# Values estimated by a neural network for materials that may not exist

ML-r²SCAN+U predicts that La$_2$Ca$_2$O$_5$ [C2/m, monoclinic] has an electron band mass of 1.0 m0.
ML-r²SCAN+rVV10 gives Cs3Ba2UTe6 [C2/m] an electron band mass of 5 m0.